Machine-learning estimates, not calculations

ML-predicted r2SCAN+rVV10 run on Bi₂Ir₂O₇ (100)/Ba₂ZrS₄ (001) junction (remark: this method failed a lab check: work of separation) finished: work of separation = 1.2 J/m²
ML-predicted r2SCAN+rVV10 run on Ti₂O (0001)/Ti₃AlC₂ (0001) junction finished: work of separation = 4.4 J/m²
ML-predicted r2SCAN+rVV10 run on MgB₂ (101̄1)/CsS (010) junction (remark: this method failed a lab check: work of separation) finished: work of separation = 0.9 J/m²
ML-predicted r2SCAN+rVV10 run on Nb₅Ge₃ (101)/ZnO (112̄0) junction (remark: this method failed a lab check: work of separation) finished: work of separation = 2.4 J/m²
ML-predicted r2SCAN+rVV10 run on Ti₃AlN (111)/Hf₃Al₃C₅ (0001) junction finished: work of separation = 3.2 J/m²
ML-predicted r2SCAN+rVV10 run on Gd₂BiO₂ (103)/ScSi (010) junction finished: work of separation = 1.5 J/m²
ML-predicted r2SCAN+rVV10 run on FeCo (110)/YGe (010) junction finished: work of separation = 3.1 J/m²
ML-predicted r2SCAN+rVV10 run on Pd₄Se (001)/CoGe (110) junction finished: work of separation = 3.5 J/m²
ML-predicted r2SCAN+rVV10 run on NiSi (111)/V (110) junction finished: work of separation = 5.1 J/m²
ML-predicted r2SCAN+rVV10 run on NbSe₂ (0001)/ErMg (111) junction finished: work of separation = 2.8 J/m²
ML-predicted r2SCAN+rVV10 run on ZrSi (111) with a Fe (110) overlayer (remark: this method has passed no lab check, and failed one on pairs that react) finished: work of separation = 3.7 J/m²
ML-predicted r2SCAN+rVV10 run on Au (100)/W₂C (111) junction finished: work of separation = 3.4 J/m²
ML-predicted r2SCAN+rVV10 run on P63/mcm Mn5Ge3(10-10) on Fm-3m Cu(100) finished: work of separation = 2.4 J/m²
ML-predicted r2SCAN+rVV10 run on CuAl₂ (110)/Pt (111) junction finished: work of separation = 5 J/m²
ML-predicted r2SCAN+rVV10 run on YAlO₃ (001) with a Sc (0001) overlayer (remark: this method failed a lab check: a work of adhesion's change between two substrates) finished: work of separation = 2.5 J/m²
ML-predicted r2SCAN+rVV10 run on IrSi (011)/BaWO₄ (101) junction (remark: this method failed a lab check: work of separation) finished: work of separation = 0.8 J/m²